Estimates for ideal, clean interfaces

Nb3Si2(100) [P4/mbm] on top of Pb(110) [Fm-3m] / ML-predicted r²SCAN+rVV10 / work of separation W_sep 2.1 J/m2
TaTe4(100) [P4/mcc] on top of Ta2B(101) [I4/mcm] / ML-predicted r²SCAN+rVV10 / work of separation W_sep 2.2 J/m2
PbS(110) [Fm-3m] on top of CdSnAs2(110) [I-42d] / ML-predicted r²SCAN+rVV10 / work of separation W_sep 0.9 J/m2
Ta2C(10-10) [P-3m1] on top of FePt(001) [P4/mmm] / ML-predicted r²SCAN+rVV10 / work of separation W_sep 6.4 J/m2
I4/mcm Ni2B(110) on P-3m1 SrMg2N2(0001) / ML-predicted r²SCAN+rVV10 (remark: this method failed a lab check: work of separation) / work of separation W_sep 2.2 J/m2
Pt2B(0001) [P63/mmc] on top of BaSi2O5(100) [Pnma] / ML-predicted r²SCAN+rVV10 (remark: this method failed a lab check: work of separation) / work of separation W_sep 0.5 J/m2
Li(110) on MgO(110) (rock salt structure) / ML-predicted r²SCAN+rVV10 (remark: this method failed a lab check: a work of adhesion's change between two substrates) / work of separation W_sep 1.9 J/m2
Fm-3m Rb2PtCl6(100) on I4/mmm Ba2ZrO4(001) / ML-predicted r²SCAN+rVV10 / work of separation W_sep 0.2 J/m2
Li2O(111) [Fm-3m] on top of Cr2O3(0001) [R-3c] / ML-predicted r²SCAN+rVV10 / work of separation W_sep 1.8 J/m2
Pm-3m MgAu(110) on Fm-3m ScAs(100) / ML-predicted r²SCAN+rVV10 / work of separation W_sep 1.2 J/m2
MoB2(10-14) [R-3m] on top of AgScSe2(10-14) [P-3m1] / ML-predicted r²SCAN+rVV10 (remark: this method failed a lab check: work of separation) / work of separation W_sep 1.3 J/m2
ZnO(11-20) [P63mc] on top of ZrO2(100) [P42/nmc] / ML-predicted r²SCAN+rVV10 / work of separation W_sep 1.3 J/m2
P4/mbm V3B2(201) on P21/m ZrTe3(001) / ML-predicted r²SCAN+rVV10 / work of separation W_sep 1.9 J/m2
Ti3AlC(111) [Pm-3m] on top of Hf3Si2(111) [P4/mbm] / ML-predicted r²SCAN+rVV10 / work of separation W_sep 4.3 J/m2
Pm-3n Nb3Au(100) on P42/n Nb3Si(100) / ML-predicted r²SCAN+rVV10 / work of separation W_sep 4.8 J/m2
P-3m1 MgCl2(0001) on C2/c Ta2O5(100) / ML-predicted r²SCAN+rVV10 / work of separation W_sep 0.2 J/m2
RuAl(111) [Pm-3m] on top of GeSb2Te4(0001) [R-3m] / ML-predicted r²SCAN+rVV10 (remark: this method failed a lab check: work of separation) / work of separation W_sep 2.7 J/m2
ZrNi3(10-11) [P63/mmc] on top of BiVO4(110) [C2/c] / ML-predicted r²SCAN+rVV10 (remark: this method failed a lab check: work of separation) / work of separation W_sep 3.3 J/m2
TiN(100) [Fm-3m] on top of ScN(100) [Fm-3m] / ML-predicted r²SCAN+rVV10 (remark: this method failed a lab check: work of separation) / work of separation W_sep 0.9 J/m2
TiO(001) [C2/m] on top of Sc5Ge3(10-11) [P63/mcm] / ML-predicted r²SCAN+rVV10 / work of separation W_sep 2.2 J/m2
Mo2N(001) [I41/amd] on top of Ti8C5(01-12) [R-3m] / ML-predicted r²SCAN+rVV10 / work of separation W_sep 5 J/m2
R-3m NaHoS2(10-14) on P4/nmm LiOH(001) / ML-predicted r²SCAN+rVV10 / work of separation W_sep 0.4 J/m2
CaAg(010) [Cmcm] on top of BaZnOS(010) [Cmcm] / ML-predicted r²SCAN+rVV10 (remark: this method failed a lab check: work of separation) / work of separation W_sep 0.6 J/m2
TiSi2(001) [Fddd] on top of CuAlO2(11-20) [R-3m] / ML-predicted r²SCAN+rVV10 (remark: this method failed a lab check: work of separation) / work of separation W_sep 1.4 J/m2